Estimated by a model fitted to DFT

We ran ML-HSE06 on Cl on Te's site next to Zn on Cd's site in zinc-blende CdTe (F-43m) and found that its binding energy (positive if they attract) (Cl_Te(+1) + Zn_Cd(0) → Cl_Te–Zn_Cd(+1)) is 0.06 eV. When Ca on Si's site next to a vacancy of O in alpha-quartz SiO2 (P3221) is calculated with surrogate HSE06, the binding energy (positive if they attract) (between neutral defects) is 5.56 eV. We ran ML-HSE06 on the complex formed by Li at the B position and Cl at an interstitial site in hexagonal boron nitride and found that its binding energy (positive if they attract) (between neutral defects) is 4.92 eV. When the complex formed by P at the S position and Li at an interstitial site in 2H-molybdenum disulfide (P6₃/mmc) is calculated with ML-predicted HSE06, the binding energy (positive if they attract) (P_S(-1) + Li_i(+1) → P_S–Li_i(0)) is 0.58 eV. When the complex formed by In at the Si position and an O vacancy in zircon (ZrSiO₄) is calculated with surrogate HSE06, the binding energy (positive if they attract) (In_Si(-1) + v_O(+2) → In_Si–v_O(+1)) is 1.81 eV. When the complex formed by F at the O position and Na at an interstitial site in monoclinic hafnium oxide is calculated with ML-predicted HSE06, the binding energy (positive if they attract) (F_O(0) + Na_i(-1) → F_O–Na_i(-1)) is 0.62 eV. When the complex formed by Be at the Ga position and Co at an interstitial site in zinc-blende gallium phosphide is calculated with estimated HSE06, the binding energy (positive if they attract) (Fermi level at the valence band's top) is 0.73 eV. We ran ML-predicted HSE06 on the complex formed by Ba at the Ga position and Ge at the Ga position in zinc-blende gallium arsenide (F4̄3m) and found that its binding energy (positive if they attract) (Ba_Ga(0) + Ge_Ga(+1) → Ba_Ga–Ge_Ga(+1)) is 0.22 eV. When the complex formed by vanadium at the Si position and Na at an interstitial site in 4H-silicon carbide is calculated with estimated HSE06, the binding energy (positive if they attract) (vanadium_Si(+1) + Na_i(+1) → vanadium_Si–Na_i(+2)) is -0.05 eV. When the complex formed by Mg at the In position and Nb at the Ga position in CuAu-I ordered In₀.₅Ga₀.₅As (ordered alloy) is calculated with surrogate HSE06, the binding energy (positive if they attract) (between neutral defects) is 0.58 eV. We ran ML-HSE06 on the complex formed by an O vacancy and vanadium at an interstitial site in bixbyite indium oxide and found that its binding energy (positive if they attract) (v_O(+1) + vanadium_i(+1) → v_O–vanadium_i(+2)) is 0.28 eV. We ran estimated HSE06 on a vacancy of Zr next to a vacancy of Zr in monoclinic ZrO2 (P21/c) and found that its binding energy (positive if they attract) (between neutral defects) is 1.06 eV. We ran ML-predicted HSE06 on Ca on Ga's site next to Mo on Ga's site in beta-Ga2O3 (C2/m) and found that its binding energy (positive if they attract) (Ca_Ga(-1) + Mo_Ga(+2) → Ca_Ga–Mo_Ga(+1)) is 0.91 eV. When the complex formed by N at the As position and F at an interstitial site in c-boron arsenide is calculated with estimated HSE06, the binding energy (positive if they attract) (between neutral defects) is 1.02 eV. We ran ML-estimated HSE06 on the complex formed by Hf at the Y position and Na at the Y position in cubic yttrium oxide and found that its binding energy (positive if they attract) (Hf_Y(+1) + Na_Y(-2) → Hf_Y–Na_Y(-1)) is 0.67 eV. We ran ML-estimated HSE06 on Ba on Ga's site next to Lu on Ga's site in InGaZnO4 (P2/m) (an ordered alloy) and found that its binding energy (positive if they attract) (between neutral defects) is 0.22 eV. We ran surrogate HSE06 on the complex formed by F at the O position and N at an interstitial site in wurtzite zinc oxide (P6₃mc) and found that its binding energy (positive if they attract) (F_O(+1) + N_i(0) → F_O–N_i(+1)) is 0.23 eV. We ran ML-HSE06 on Fe on Al's site next to O on N's site in wurtzite AlN (P63mc) and found that its binding energy (positive if they attract) (Fermi level at the valence band's top) is -0.27 eV. We ran ML-predicted HSE06 on the complex formed by Al at the Sc position and Ni at an interstitial site in cubic scandium oxide and found that its binding energy (positive if they attract) (Al_Sc(0) + Ni_i(+1) → Al_Sc–Ni_i(+1)) is 0.56 eV. We ran ML-estimated HSE06 on the complex formed by S at the O position and N at an interstitial site in α-quartz germanium dioxide and found that its binding energy (positive if they attract) (S_O(+1) + N_i(+2) → S_O–N_i(+3)) is 0.52 eV. When the complex formed by Be at an interstitial site and Co at an interstitial site in alpha-alumina is calculated with surrogate HSE06, the binding energy (positive if they attract) (between neutral defects) is 0.93 eV. We ran ML-estimated HSE06 on the complex formed by substitutional B and substitutional K in cubic carbon (C) (Fd3̄m) and found that its binding energy (positive if they attract) (between neutral defects) is 3.91 eV. We ran ML-HSE06 on Cd on Al's site next to Sr on Al's site in zinc-blende AlAs (F-43m) and found that its binding energy (positive if they attract) (Cd_Al(-1) + Sr_Al(+1) + h⁺ → Cd_Al–Sr_Al(+1)) is 0.39 eV. When the complex formed by Al at the Zr position and Si at the Zr position in monoclinic ordered Hf₀.₅Zr₀.₅O₂ (Pc) (ordered alloy) is calculated with estimated HSE06, the binding energy (positive if they attract) (Al_Zr(+1) + Si_Zr(+1) → Al_Zr–Si_Zr(+2)) is 0.64 eV. We ran estimated HSE06 on Si on Ge's site next to interstitial Co in diamond-cubic Ge (Fd-3m) and found that its binding energy (positive if they attract) (Fermi level at mid-gap) is 0.04 eV. We ran ML-estimated HSE06 on the complex formed by F at the O position and Ga at the Ti position in tetragonal strontium titanate (I4/mcm) and found that its binding energy (positive if they attract) (F_O(+1) + Ga_Ti(-1) → F_O–Ga_Ti(0)) is 0.08 eV. When Sc on Si's site next to a vacancy of O in Si2N2O (Cmc21) is calculated with ML-HSE06, the binding energy (positive if they attract) (Sc_Si(-1) + v_O(0) → Sc_Si–v_O(-1)) is 0.76 eV. We ran estimated HSE06 on the complex formed by B at the Ga position and Fe at an interstitial site in wurtzite gallium nitride and found that its binding energy (positive if they attract) (B_Ga(0) + Fe_i(+3) → B_Ga–Fe_i(+3)) is 1.28 eV. We ran ML-estimated HSE06 on the complex formed by substitutional Ag and a single vacancy in diamond cubic silicon and found that its binding energy (positive if they attract) (between neutral defects) is 3.02 eV. We ran ML-predicted HSE06 on a vacancy of Mg next to interstitial Ni in MgO (Fm-3m) and found that its binding energy (positive if they attract) (Fermi level at the conduction band's bottom) is 1.01 eV. We ran ML-estimated HSE06 on the complex formed by Sn at the Cu position and Be at an interstitial site in cuprite (cuprous oxide) and found that its binding energy (positive if they attract) (Sn_Cu(+1) + Be_i(0) → Sn_Cu–Be_i(+1)) is 0.61 eV. We ran estimated HSE06 on Sr on Zn's site next to interstitial Cu in ZnTe (F-43m) and found that its binding energy (positive if they attract) (Sr_Zn(0) + Cu_i(-1) → Sr_Zn–Cu_i(-1)) is 0.2 eV.